Estimates, from a fitted model

Columns: ML-estimated formation enthalpy per atom [eV/atom]; ML-estimated thermal conductivity [W/(m K)]; ML-estimated atomic volume Ω [Å³]; ML-estimated Young's modulus [GPa]; ML-estimated polycrystalline shear modulus [GPa]
Na4C2N2O9: -1.23 1.58 12.65 30.2 11.7
Y₃MnRu₅: -0.28 8.7 17.80 128 46.9
potassium hexabromotitanate (K₂TiBr₆): -1.70 0.61 31.2 18.9 7.2
V12Ge24 (P21/c): -0.17 8.8 14.94 248 105
Sr₃IrN₃: -0.73 2.44 19.15 92 36.1
MgSb (#61): -0.37 2.86 27.2 58 23.6
Co2Pt: -0.10 80 12.58 234 89
YCr₃S₆: -1.27 1.85 17.86 113 46.9
MgNi₂Pd: -0.26 56 13.40 142 52
FeCsO₂: -1.79 3.13 18.61 64 24.2
GaTlO₂: -1.57 2.64 15.92 72 27.7
HoGaWO6: -2.75 3.14 11.68 188 72
K₃CeBr₆: -2.12 0.74 36.9 18.9 7.2
Ga₇Pt₃: -0.54 27.7 16.63 147 54
Al₈Ir₅: -0.87 32.7 14.46 238 92
CrZnO₄: -1.72 3.52 12.48 98 38.0
CaAl₁₅Si₁₁: -0.10 10.9 19.07 100 39.3
Hf₄Cl₁₁: -1.91 5.4 26.4 34.8 13.4
Eu₂Te₅O₁₃: -1.80 1.90 15.14 74 29.7
nickel dihydride (NiH₂): 0.01 40.3 5.85 158 60
As₂GaC: 0.13 13.5 18.72 94 37.6
ordered K₁.₅Na₁.₅FeMoO₆: -2.01 1.97 14.97 63 24.0
Ru₂O₅: -0.98 9.9 10.82 218 86
Mn₃Bi₂: -0.03 1.95 22.1 51 19.9